Estimates, from a fitted model

Columns: ML-estimated formation enthalpy [eV atom⁻¹]; ML-estimated volume per atom [Å³]; ML-estimated thermal conductivity λ [W/(m K)]; ML-estimated Debye temperature [K]; ML-estimated bulk modulus [GPa]
RbSbCl₆ | -1.27 29.5 0.90 140 10
YErS₃ (yttrium erbium sulfide) | -2.35 22.6 1.59 295 78
MgTi₂ intermetallic [P6₃/mmc] | 0.01 18.93 18.0 420 78
RbNdF4 [P-6] | -3.97 16.37 2.14 290 56
SrVCrSbO9 | -2.19 14.66 2.21 339 50
HgH₂S₂ | -0.15 18.24 1.22 151 14
TlCl₃ (thallium chloride) | -0.82 28.7 0.77 123 13
Cs₂LiYbCl₆ (cesium lithium ytterbium chloride) | -2.45 28.6 0.91 187 22